These calculated values have been blurred a little, so none is exact.

For an InAs1−xPx (x = 0.3125)/InP heterostructure, strained to InP (001), the valence band lineup (InAs0.6875P0.3125 measured from InP) at the approximate HSE06 with spin–orbit coupling level of theory is about 0.66 eV.
We report the approximate dielectric-dependent hybrid with spin–orbit coupling valence band lineup (β-Al0.75In0.5Ga0.75O3 measured from β-AlIn0.25Ga0.75O3) for β-Al0.75In0.5Ga0.75O3/β-AlIn0.25Ga0.75O3 on β-AlIn0.25Ga0.75O3(−201) (remark: this method failed a lab check: barrier for holes) as 0.25 eV.
The valence band lineup (In0.3125Al0.3125Ga0.375Sb measured from InAs0.1875Sb0.8125) that approximate HSE06 with spin–orbit coupling assigns to an In0.3125Al0.3125Ga0.375Sb/InAs1−xSbx (x = 0.8125) heterostructure, strained to In0.3125Ga0.6875Sb (001) (remark: a layer has next to no gap) is about -0.21 eV.
For In0.75Al0.25Sb/InAs0.375Sb0.625 on In0.75Al0.25Sb(001) (remark: a layer has next to no gap), approximate HSE06 with spin–orbit coupling gives the valence band lineup (In0.75Al0.25Sb measured from InAs0.375Sb0.625) as 0.10 eV.
For a CdxMg1−xSe (x = 0.625)/CdSe1−xTex (x = 0.1875) heterostructure, strained to Hg0.5625Cd0.4375Se (001), the approximate HSE06 with spin–orbit coupling valence band lineup (Cd0.625Mg0.375Se measured from CdSe0.8125Te0.1875) is -0.34 eV.
In the case of an AlxGa1−xN (x = 0.875)/AlxGa1−xN (x = 0.5625) heterostructure, strained to AlN (0001) (remark: this method failed a lab check: barrier for holes), the valence band lineup (Al0.875Ga0.125N measured from Al0.5625Ga0.4375N) from approximate HSE06 with spin–orbit coupling is about -0.5 eV.
Using approximate dielectric-dependent hybrid with spin–orbit coupling, we find that the valence band lineup (β-Al1.5In0.5O3 measured from β-Al0.75In0.5Ga0.75O3) for a β-(AlxIn1−x)2O3 (x = 0.75)/β-Al0.75In0.5Ga0.75O3 heterostructure, strained to β-Ga2O3 (−201) (remark: this method failed a lab check: barrier for holes) is about -0.3 eV.
Entry for an AlSb/In0.625Al0.375As0.75Sb0.25 heterostructure, strained to AlSb (001): approximate HSE06 with spin–orbit coupling valence band lineup (AlSb measured from In0.625Al0.375As0.75Sb0.25) = 0.03 eV.
Density functional theory with approximate HSE06 with spin–orbit coupling puts the valence band lineup (Al0.375Ga0.625N measured from In0.125Al0.875N) for an AlxGa1−xN (x = 0.375)/InxAl1−xN (x = 0.125) heterostructure, strained to GaN (10−10) (remark: this method failed a lab check: barrier for holes) at about 0.2 eV.
For the valence band lineup (InAs measured from InAs0.125P0.875) of InAs/InAs0.125P0.875 on GaSb(001), approximate HSE06 with spin–orbit coupling yields 0.11 eV.
Approximate HSE06 with spin–orbit coupling | an In0.6875Al0.3125As0.5P0.5/InP heterostructure, strained to InP (001) | valence band lineup (In0.6875Al0.3125As0.5P0.5 measured from InP) | about -0.09 eV
Property: valence band lineup (In0.5625Al0.4375As measured from Zn0.5625Cd0.4375Se); system: an InxAl1−xAs (x = 0.5625)/ZnxCd1−xSe (x = 0.5625) heterostructure, strained to InP (110); approximate HSE06 with spin–orbit coupling value: 0.6 eV.
Estimated valence band lineup (MgS0.125Se0.875 measured from In0.875Al0.125P) for MgS0.125Se0.875/In0.875Al0.125P on In0.875Al0.125P(110) (approximate HSE06 with spin–orbit coupling): -1.27 eV.
At the approximate HSE06 with spin–orbit coupling level, the valence band lineup (AlSb measured from Al0.625Ga0.375Sb) for an AlSb/AlxGa1−xSb (x = 0.625) heterostructure, strained to AlSb (001) is -0.15 eV.
